Estimates, from a fitted model

ML-estimated energy gap [Si₂Bi₃O₈F] = 3.65 electron volts
ML-estimated energy gap [RuB0.1As0.9S] = 0.95 electron volts
ML-estimated energy gap [GdCoSe₃Hg] = 1.61 electron volts
ML-estimated refractive index n [N₂H₁₂CaI₄O₂] = 1.77
ML-estimated minimum direct gap [Cu(SiP)₃] = 0.9 eV
ML-estimated total thermal conductivity [Na₄Si₂Pt₅] = 3.11 W/(m K)
ML-estimated energy gap [In₀.₉Ga₀.₁CuTe₂] = 0.90 electron volts
ML-estimated total thermal conductivity [NiAsSe₃] = 3.81 W/(m K)